## ordered Ge₀.₁₂₅Si₀.₈₇₅N in P3m1, Ptᵢ
an ML model of the study of a defect (r²SCAN+rVV10, against HSE06's band edges) results
remark: further charges may be stable
mid-gap defect formation energy in the most favourable chemical-potential limit: 5.5 eV

## KMg4P3 in Cmcm, K vacancy, in the growth that favours it most
ML-r²SCAN with HSE06 band edges results
remark: further charges may be stable
E_form (E_F at midgap): 0.5 eV

## Dy₂O₃ (dysprosium(III) oxide) in C2/m, Mg_{Dy}, under the most favorable growth conditions for the defect
ML-r²SCAN with HSE06 band edges results
remark: further charges may be stable
E_form (E_F at midgap): -0.1 eV

## Mg₂HgCdSe₄ in I4̄2m, F_{Se}, under the most favorable growth conditions for the defect
ML-r²SCAN+rVV10 with HSE06 band edges results
remark: further charges may be stable
E_form (E_F at midgap): 1.4 eV

## SnNb₂O₆ (tin niobate) in C2/c, Au_{O}, under the most favorable growth conditions for the defect
ML-r²SCAN with HSE06 band edges results
remark: further charges may be stable
E_form (E_F at midgap): 2.5 eV

## Ti₃SiO₈ in C222, V_{Si}, under the most favorable growth conditions for the defect
ML-r²SCAN with HSE06 band edges results
remark: further charges may be stable
E_form (E_F at midgap): 4.7 eV

## Zn₃BeSe₄ in I4̄2m, Pb_{Be}, under the most favorable growth conditions for the defect
ML-r²SCAN+rVV10 with HSE06 band edges results
remark: further charges may be stable
E_form (E_F at midgap): 1.9 eV

## Ag3NbS4 in P-43m, F on S's site, in the growth that favours it most
ML-r²SCAN+rVV10 with HSE06 band edges results
remark: further charges may be stable
E_form (E_F at midgap): 2.2 eV

## orthorhombic dicalcium stannide, Cuᵢ, under the most favorable growth conditions for the defect
ML-r²SCAN with HSE06 band edges results
remark: further charges may be stable
E_form (E_F at midgap): 1.1 eV

## Na₈P₂S in P1̄, Na_{S}, under the most favorable growth conditions for the defect
ML-r²SCAN+rVV10 with HSE06 band edges results
remark: further charges may be stable
E_form (E_F at midgap): 0.6 eV

## MnP₄ (manganese tetraphosphide) in P1̄, C_{P}, under the most favorable growth conditions for the defect
ML-r²SCAN with HSE06 band edges results
remark: further charges may be stable
E_form (E_F at midgap): 2.0 eV

## Bi₃SbTe₆ in P2₁/m, Hᵢ
an ML model of the study of a defect (r²SCAN+rVV10, against HSE06's band edges) results
remark: further charges may be stable
mid-gap defect formation energy in the most favourable chemical-potential limit: 1.3 eV

## BiInAl₂S₆ in C2/c, Sb_{In}, under the most favorable growth conditions for the defect
ML-r²SCAN with HSE06 band edges results
remark: further charges may be stable
E_form (E_F at midgap): 0.2 eV

## RbAlAs₃PS₆ in R3m, Ag_{P}
an ML model of the study of a defect (r²SCAN+rVV10, against HSE06's band edges, with one trapped carrier's self-interaction removed) results
remark: further charges may be stable
mid-gap defect formation energy in the most favourable chemical-potential limit: 1.2 eV

## Sr₂MnHfS₅ in Cmc2₁, Mn_{Hf}, under the most favorable growth conditions for the defect
ML-r²SCAN with HSE06 band edges results
remark: further charges may be stable
E_form (E_F at midgap): 0.6 eV

## Rb2AgNbS4 in Fddd, Ba on Rb's site, in the growth that favours it most
ML-r²SCAN+rVV10 with HSE06 band edges results
remark: further charges may be stable
E_form (E_F at midgap): 0.8 eV